# Approximate values from a learned model (not first-principles results)

[ML-r²SCAN with HSE06 band edges] YCu2/ZnTe(001) (remark: this method failed a lab check): electron barrier = 0.79 eV
[ML-r²SCAN with HSE06 band edges] Hf2Ga3/F-terminated diamond(110) (remark: this method failed a lab check): electron barrier = 0.59 eV
[ML-r²SCAN with HSE06 band edges] La2Ni3/Si(110), with Mg segregated at the interface (remark: this method failed a lab check): electron barrier = 0.49 eV
[ML-r²SCAN with HSE06 band edges] Na/AlN(0001) (remark: this method failed a lab check): electron barrier = 1.66 eV
[ML-r²SCAN with HSE06 band edges] ZrIr2 on AlGaSb2(001) (remark: this method failed a lab check): electron barrier = 0.47 eV
[ML-r²SCAN with HSE06 band edges] LaPt5 on InAlP2(001) (remark: this method failed a lab check): electron barrier = 1.15 eV
[ML-r²SCAN with HSE06 band edges] Pd3Sn/Si(111), with Zn segregated at the interface (remark: this method failed a lab check): electron barrier = 0.64 eV
[ML-r²SCAN with HSE06 band edges] Ti3AlC2/CdSe(000-1) (remark: this method failed a lab check): electron barrier = -0.07 eV
[ML-r²SCAN with HSE06 band edges] TiSb2/6H-SiC(0001) (remark: this method failed a lab check): electron barrier = 0.87 eV
[ML-r²SCAN with HSE06 band edges] Co/Ge(110) (remark: this method failed a lab check): electron barrier = 0.55 eV
[ML-r²SCAN with HSE06 band edges] YC2 on c-BN(001) (remark: this method failed a lab check): electron barrier = 3.19 eV
[ML-r²SCAN with HSE06 band edges] BaGe/Si(100), with Mo segregated at the interface (remark: this method failed a lab check): electron barrier = 0.41 eV
[ML-r²SCAN with HSE06 band edges] VSn2 on F-terminated diamond(110) (remark: this method failed a lab check): electron barrier = 0.79 eV
[ML-r²SCAN with HSE06 band edges] Ti3Ir/ZnSe(001) (remark: this method failed a lab check): electron barrier = 1.05 eV
[ML-r²SCAN with HSE06 band edges] NbB2/Si(100), with Al segregated at the interface (remark: this method failed a lab check): electron barrier = 0.48 eV
[ML-r²SCAN with HSE06 band edges] Rh2Sb on c-BN(110) (remark: this method failed a lab check): electron barrier = 2.97 eV
[ML-r²SCAN with HSE06 band edges] Pt3Ga on AlGaAs2(001) (remark: this method failed a lab check): electron barrier = 0.99 eV
[ML-r²SCAN with HSE06 band edges] LaH2/H-terminated diamond(111) (remark: this method failed a lab check): electron barrier = 3.72 eV
[ML-r²SCAN with HSE06 band edges] IrSi/c-BN(001) (remark: this method failed a lab check): electron barrier = 3.28 eV
[ML-r²SCAN with HSE06 band edges] MoIr on AlN(0001) (remark: this method failed a lab check): electron barrier = 3.18 eV
[ML-r²SCAN with HSE06 band edges] BaSi on β-Ga2O3(001) (remark: this method failed a lab check): electron barrier = -0.12 eV
[ML-r²SCAN with HSE06 band edges] YB12/Si(111) (remark: this method failed a lab check): electron barrier = 0.46 eV
[ML-r²SCAN with HSE06 band edges] Ti3Cu4/GaN(10-10) (remark: this method failed a lab check): electron barrier = 0.59 eV
[ML-r²SCAN with HSE06 band edges] ScPt3/SiGe(110) (remark: this method failed a lab check): electron barrier = 0.74 eV